Values estimated by a neural network for materials that may not exist

1. triclinic YZn2S4 (P-1): ML-r²SCAN atomisation energy per atom 3.99 eV atom⁻¹
2. monoclinic Ca8Bi2S5 (C2/m): ML-r²SCAN atomisation energy per atom 4.29 eV atom⁻¹
3. orthorhombic Pt2Cu3Au3 (Immm): ML-r²SCAN atomisation energy per atom 4.23 eV atom⁻¹
4. monoclinic RaGa4Te7 (Pc): ML-r²SCAN atomisation energy per atom 3.06 eV atom⁻¹
5. orthorhombic Ba5LaMg6 (Immm): ML-r²SCAN atomisation energy per atom 2.01 eV atom⁻¹
6. rhombohedral AgZnScTe3 (R3m): ML-r²SCAN atomisation energy per atom 3.28 eV atom⁻¹
7. trigonal KCu8 (P-3m1): ML-r²SCAN+rVV10 atomisation energy per atom 3.58 eV atom⁻¹
8. Ba2Ni16In (R3m): ML-r²SCAN atomisation energy per atom 4.23 eV atom⁻¹
9. tetragonal Cu2TeS (P-4m2): ML-r²SCAN atomisation energy per atom 3.41 eV atom⁻¹
10. GeSi7H8 (R3m): ML-r²SCAN atomisation energy per atom 3.43 eV atom⁻¹
11. tetragonal NaRuSn (P4/nmm): ML-r²SCAN atomisation energy per atom 3.61 eV atom⁻¹
12. monoclinic BaSi3S6 (P21/m): ML-r²SCAN+rVV10 atomisation energy per atom 4.58 eV atom⁻¹